| formula | case | theory | remark | charge-state transition level (0/-) referenced to the VBM [eV] |
|---|---|---|---|---|
| wolframite-type InNbO4 | Nb interstitial | ML-DFT-HSE06 | further charges may be stable | 4.24 |